crystal; symmetry; system; theory; remark; result
Zr-doped Ni at 500 K; -; -; ML-r²SCAN; -; GB segregation free energy -1.15 eV
tetragonal Co4Fe4Sc7Th; I41/amd; -; ML-r²SCAN; -; heat of formation -0.11 eV per atom
glassy Se0.68As0.18Ga0.14; -; -; ML-r2SCAN+D3; a learned potential made the glass; E_form -0.18 eV per atom
NbMnRuSi; P2/c; -; ML-r²SCAN; -; heat of formation -0.44 eV per atom
La6CoPt2; P21/c; -; ML-r²SCAN; -; heat of formation -0.58 eV per atom
K4CrAu3F24; I41/a; (105) surface, from the bulk band edges; ML-HSE; -; VBM depth below vacuum 10.16 eV
orthorhombic EuI3Rb; Cmcm; -; ML-r2SCAN+rVV10; -; estimated electronic band gap 1.09 eV
triclinic Be3CuInS5; P1; temperature: 300; ML-r2SCAN+rVV10; -; lattice contribution to the thermal conductivity at 300 K (directional average, single isotope per element, r2SCAN + BTE) 11.3 W/m·K
Ca4Bi2O; I4/mmm; Mg on Ca's site; ML-r2SCAN+rVV10 with HSE06 band edges; further charges may be stable; ε(+/0) − E_v 0.01 eV
AgBr(100) [Fm-3m] on ScVO4(101) [I41/amd]; -; -; ML-r2SCAN+rVV10 with HSE06 band edges; -; valence band lineup (film measured from the substrate) 2.05 eV
film of Li(110) on YAlO3(001); -; -; ML-r2SCAN+rVV10 with HSE06 band edges; -; electron injection barrier 2.40 eV
film of Cd(0001) on Ru-terminated RuSi(111); -; -; ML-r2SCAN+rVV10; this method failed a lab check; work of separation (WoS) 1.85 J m⁻²